Surrogate-model predictions

We ran ML-estimated r2SCAN+rVV10 on the Pt₂Ge₃(100) (Pnma)/PbSe(110) (Fm3̄m) interface (remark: this method failed a lab check: work of separation) and found that its work of separation is 1.24 J m-2. When the YSe(100) (Fm3̄m)/LaSb(100) (Fm3̄m) interface is calculated with ML-estimated r2SCAN+rVV10, the work of separation is 0.77 J m-2. When the AuZn(110) (Pm3̄m)/Cu₂GeSe₃(010) (Cc) interface is calculated with ML-estimated r2SCAN+rVV10 (remark: this method failed a lab check: work of separation), the work of separation is 1.24 J m-2. When the Co₂FeSi(110) (Fm3̄m)/CaAg(001) (Cmcm) interface is calculated with ML-estimated r2SCAN+rVV10, the work of separation is 2.36 J m-2. When the Mo₃B₂(110) (P4/mbm)/Fe₃Al(100) (Fm3̄m) interface is calculated with ML-estimated r2SCAN+rVV10, the work of separation is 5.52 J m-2. We ran ML-estimated r2SCAN+rVV10 on the La₂Sn₂O₇(100) (Fd3̄m)/Sr₄As₂O(001) (I4/mmm) interface and found that its work of separation is 2.36 J m-2. When the interface between Ga(010) and baddeleyite-type HfO₂(001) is calculated with ML-estimated r2SCAN+rVV10 (remark: this method failed a lab check: a work of adhesion's change between two substrates), the work of separation is 1.09 J m-2. When the interface between La(111) and Ta-terminated ε-TaN-type TaN(0001) is calculated with ML-estimated r2SCAN+rVV10 (remark: this method has passed no lab check, and failed one on pairs that react), the work of separation is 3.53 J m-2. When the PtSn₂(110) (Fm3̄m)/Ba₃V₂O₈(011̄2) (R3̄m) interface is calculated with ML-estimated r2SCAN+rVV10 (remark: this method failed a lab check: work of separation), the work of separation is 0.53 J m-2. We ran ML-estimated r2SCAN+rVV10 on I-42m Cu2ZnGeS4(110) on Fd-3m Ca2Ta2O7(110) and found that its work of separation is 0.62 J m-2. We ran ML-estimated r2SCAN+rVV10 on P4/mmm CuAu(110) on P63/mmc ZrNi3(10-10) and found that its work of separation is 3.48 J m-2. When Fd-3m HfW2(100) on Cmc21 SrBi2Ta2O9(100) is calculated with ML-estimated r2SCAN+rVV10 (remark: this method failed a lab check: work of separation), the work of separation is 4.74 J m-2. We ran ML-estimated r2SCAN+rVV10 on the Al(111) (Fm3̄m)/YPt₃(100) (Pm3̄m) interface and found that its work of separation is 4.49 J m-2. We ran ML-estimated r2SCAN+rVV10 on the BaAl₂O₄(0001) (P6₃22)/BeO(0001)B (P6₃mc) interface and found that its work of separation is 2.38 J m-2. When the Ti(101̄1) (P6₃/mmc)/CdP₂(100) (Pna2₁) interface is calculated with ML-estimated r2SCAN+rVV10 (remark: this method failed a lab check: work of separation), the work of separation is 2.54 J m-2. When the Ca₄Al₆O₁₃(100) (I4̄3m)/K₂MgH₄(001) (I4/mmm) interface is calculated with ML-estimated r2SCAN+rVV10, the work of separation is 0.75 J m-2. We ran ML-estimated r2SCAN+rVV10 on Fm-3m TaC(100) on P4/nmm LaCuOSe(101) (remark: this method failed a lab check: work of separation) and found that its work of separation is 1 J m-2. We ran ML-estimated r2SCAN+rVV10 on the KZnF₃(110) (Pm3̄m)/LaCuOSe(102) (P4/nmm) interface and found that its work of separation is 0.99 J m-2. We ran ML-estimated r2SCAN+rVV10 on the Pa(110) (I4/mmm)/SrMg(110) (Pm3̄m) interface and found that its work of separation is 1.79 J m-2. When the MoO₂(101) (P4₂/mnm)/WP₂(010) (Cmc2₁) interface is calculated with ML-estimated r2SCAN+rVV10, the work of separation is 1.75 J m-2. We ran ML-estimated r2SCAN+rVV10 on Pnnm PtGe2(110) on I41/amd YSi2(001) and found that its work of separation is 1.83 J m-2. We ran ML-estimated r2SCAN+rVV10 on the Hf(0001) (P6₃/mmc)/Nb₃B₄(001) (Immm) interface and found that its work of separation is 4.32 J m-2. When the ZnGa₂Te₄(001) (I4̄)/CdS(110) (F4̄3m) interface is calculated with ML-estimated r2SCAN+rVV10, the work of separation is 0.51 J m-2. When the Fe₃Al₂Si₃(001) (P1̄)/WSe₂(0001) (P6₃/mmc) interface is calculated with ML-estimated r2SCAN+rVV10, the work of separation is 0.83 J m-2.